C₉H₁₁O₃N (space group P1)
functional: ML-r2SCAN meta-GGA
remark: without LO-TO splitting
highest optical phonon frequency at Γ: 3219 cm-1

body-centered cubic Nb, Sb as a dilute alloying solute
functional: ML-r2SCAN meta-GGA
solution energy referenced to the solute's elemental chemical potential: -1.1 eV

ML ZrS₂ on a Mo(111) electrode
functional: ML-r²SCAN+rVV10
work of adhesion W_adh for rigid separation: 2.6 J m⁻²

Cd₄Te₃S (space group Pmm2), Li-for-Cd substitution, in the growth that favours it most
functional: ML-r²SCAN+rVV10 with HSE06 band edges
remark: further charges may be stable
E_form (E_F at midgap): 0.3 eV

GaN with an a-Al₀.₈Zr₀.₂O₁.₃₇N₀.₁₅ overlayer
functional: ML-r²SCAN with hybrid band edges
remark: a learned potential made the glass; this method failed a lab check
conduction band discontinuity ΔE_c (positive if higher in Al₀.₈Zr₀.₂O₁.₃₇N₀.₁₅): 2.1 eV

SrLaAsSe (space group R3m), N-for-As substitution
functional: ML-HSE06 hybrid DFT
remark: further charges may be stable
charge-state transition level (0/-) referenced to the VBM: 1.6 eV

MnTi4(PO4)6 (space group R-3)
functional: ML-r²SCAN+U
electron band mass: 28 m_0

Mg₂ZnTe₃ (space group Cc)
functional: ML-r²SCAN+rVV10
remark: without LO-TO splitting
highest optical phonon frequency at Γ: 267 cm-1